Estimated by a model fitted to DFT

CuAu(101) bonded to Ti-terminated Ti3SiC2(0001)
functional: ML-r2SCAN+rVV10
remark: this method has passed no lab check, and failed one on pairs that react
ideal work of separation (W_sep): 3.99 J m-2

Fm-3m LiH(100) on Pa-3 ZnSe2(100)
functional: ML-r2SCAN+rVV10
separation work: 0.38 J m-2

NbIr3(111) (Pm-3m)/MoS2(0001) (P63/mmc) stack
functional: ML-r2SCAN+rVV10
remark: this method failed a lab check: work of separation
separation work: 1.66 J m-2

TaTe2(20-1) (C2/m)/BaPd(010) (Cmcm) stack
functional: ML-r2SCAN+rVV10
separation work: 1.1 J m-2

VNi3(101) (I4/mmm)/CoSi(110) (P213) stack
functional: ML-r2SCAN+rVV10
separation work: 4.72 J m-2

Au(100) (Fm-3m)/Cs2ZrCl6(100) (Fm-3m) stack
functional: ML-r2SCAN+rVV10
remark: this method failed a lab check: work of separation
separation work: 0.23 J m-2

HoRh(100) (Pm-3m)/TiSi2(111) (Fddd) stack
functional: ML-r2SCAN+rVV10
separation work: 4.2 J m-2

Ru(10-11) (P63/mmc)/Y2BiO2(001) (I4/mmm) stack
functional: ML-r2SCAN+rVV10
separation work: 3.18 J m-2

ZrTe2(0001) (P-3m1)/Be(0001) (P63/mmc) stack
functional: ML-r2SCAN+rVV10
separation work: 0.39 J m-2

Cd(0001) (P63/mmc)/Nb4O5(100) (P42/nmc) stack
functional: ML-r2SCAN+rVV10
separation work: 1.98 J m-2

Pd3Sn(100) (Pm-3m)/Ni2In3(01-11) (P-3m1) stack
functional: ML-r2SCAN+rVV10
separation work: 2.93 J m-2

Ti5Si3(0001) (P63/mcm)/Cr3Si(111) (Pm-3n) stack
functional: ML-r2SCAN+rVV10
separation work: 4.36 J m-2

Ag(110) (Fm-3m)/ThRh3(111) (Pm-3m) stack
functional: ML-r2SCAN+rVV10
separation work: 2.46 J m-2

CuS2(110) (Pa-3)/HfB2(0001) (P6/mmm) stack
functional: ML-r2SCAN+rVV10
separation work: 4.87 J m-2

HfW2(111) (Fd-3m)/RbCl(100) (Fm-3m) stack
functional: ML-r2SCAN+rVV10
remark: this method failed a lab check: work of separation
separation work: 0.68 J m-2

Fm-3m VN(100) on I4/mmm Rb2CaH4(001)
functional: ML-r2SCAN+rVV10
remark: this method failed a lab check: work of separation
separation work: 0.47 J m-2